According to ML-r2SCAN+U and HSE06, SnPo3Ge4O12 [Fmm2] has an ε_∞ of 4.73.
At the ML model of a learned potential level, melt-quenched amorphous Si7As10Te26Se57 shows a mass density ρ_m of 4.45 g/cm³.
According to ML-r2SCAN+rVV10, Y5S7 [C2/m] has a compression modulus of 83 GPa.
At the ML-r2SCAN level, Ba2 Cr1 N3 [Cmcm, orthorhombic] shows a ħω_p of 1.69 eV.
At the ML-r2SCAN with HSE06 band edges level, a Te_Ge center in Ge1 P1 Sb1 Zn1 [I212121, orthorhombic] (remark: further charges may be stable) shows a charge-state transition level (+1/0) referenced to the VBM of 0.57 eV.
According to ML-r2SCAN with HSE06 band edges, a S_F center in F2 S1 Sr2 [I4/mmm, tetragonal] (remark: further charges may be stable) has a charge-state transition level (0/−1) referenced to the VBM of 1.17 eV.
At the ML-r2SCAN+rVV10 level, Pm-3m LaZn(100) on P63/mmc Mg(10-10) (remark: this method failed a lab check) shows a work of separation (WoS) of 1.88 J m-2.
According to ML-r2SCAN, melt-quenched amorphous Si20B27O10H43 (ρ = 2.284 g/cm³) (remark: a learned potential made the glass) has a static dielectric constant of 10.1.
According to an ML model of a dielectric-dependent hybrid + SOC, the PbTiO3/K0.5Na0.5Ta0.25Nb0.75O3 heterojunction, coherently strained to (001)-oriented NdGaO3 (remark: this method failed a lab check) has a conduction band lineup (K0.5Na0.5Ta0.25Nb0.75O3 measured from PbTiO3) of -0.35 eV.
According to ML-r2SCAN+rVV10 with HSE06 band edges, 1L WSi2N4 on a HfN(100) electrode (remark: this method failed a lab check) has an n-type Schottky barrier height of -0.02 eV.
According to ML-r2SCAN and r2SCAN+rVV10, Bi1 Br1 I3 S1 Si1 [Pnma, orthorhombic] has an ε_∞ of 5.12.
According to ML-r2SCAN+rVV10 with HSE06 band edges, Ba3W2O9(01-12) [R-3c] with a Cu2MgSiSe4(010) [Pmn21] overlayer has a valence band lineup (Cu2MgSiSe4 measured from Ba3W2O9) of 2.60 eV.
According to ML-HSE06 + SOC, InAs/In0.875Al0.125As0.5625Sb0.4375 on InP(110) (remark: this method failed a lab check) has a valence band lineup (InAs measured from In0.875Al0.125As0.5625Sb0.4375) of -0.45 eV.
According to ML-PBEsol, the (001) surface plane of Sc1 Se4 Ti5 [Fddd, orthorhombic] has a work function of 3.51 eV.
According to ML-r2SCAN+rVV10, the (010) surface plane of Au1 K1 Se3 U1 [Cmcm, orthorhombic] (from the bulk band edges) has a valence band maximum below the vacuum level of 2.96 eV.
At the ML-r2SCAN level, amorphous Al69Mg16Fe15 oxide (remark: a learned potential made the glass) shows a static dielectric constant of 9.5.
According to ML-r2SCAN, Ba2 La1 Ni1 Pd1 [P4/nmm, tetragonal] has a ħω_p of 2.55 eV.
According to ML-r2SCAN, Ag5(PO4)S [P4/nmm] has an ε_s of 12.7.
At the ML-GW (G0W0@r2SCAN) level, Ba2 F1 Se3 Y1 [P4/nmm, tetragonal] shows a predicted E_g of 3.13 eV.
At the ML-r2SCAN+rVV10 level, Ba9 La2 O12 [Cmmm, orthorhombic] shows a shear modulus μ of 38.6 GPa.
At the ML-HSE06 + SOC level, AlN/Mg0.1875Cd0.125Zn0.6875O on GaN(0001) (remark: this method failed a lab check) shows a conduction band lineup (Mg0.1875Cd0.125Zn0.6875O measured from AlN) of -1.58 eV.
At the ML-r2SCAN+rVV10 level, S3 Te4 [R-3m, rhombohedral] shows an α_V/3 at 300 K of 20.6 ×10⁻⁶ K⁻¹.
According to ML-r2SCAN, Be1 Fe1 Ni1 Zn1 [P4mm, tetragonal] has a shear modulus μ of 75 GPa.
According to ML-r2SCAN, Mg2As3Al [P-4m2] has a ρ(300 K) of 31.4 μΩ·cm.
According to ML-r2SCAN, Co2 Ge7 Zr3 [R-3m, rhombohedral] has a ħω_p of 2.68 eV.
At the ML-r2SCAN+rVV10 level, Ni(001) bonded to ZrSi2(111) (remark: this method failed a lab check) shows an interfacial cleavage energy of 4.09 J m-2.
According to ML-HSE06, ordered Cd0.5Hg0.5MnTe2 [P-42m, tetragonal] has a predicted E_g of 1.75 eV.
According to ML-r2SCAN, Ac2 Ag1 F8 Rb1 [C2/m, monoclinic] has an electron band mass of 0.68 mₑ.
At the ML-r2SCAN level, Al1 Gd1 O8 P2 [P-3, trigonal] shows an ε_s of 11.2.
At the ML-r2SCAN level, SrIn8P2 [C2/m] shows a ħω_p of 4.30 eV.
At the ML-r2SCAN level, Ag2 As17 S23 V2 [P3, trigonal] shows a ΔH_f of -0.23 eV per atom.
According to ML-HSE06, Ba2 F7 Rb3 [I4/mmm, tetragonal] has a predicted E_g of 7.21 eV.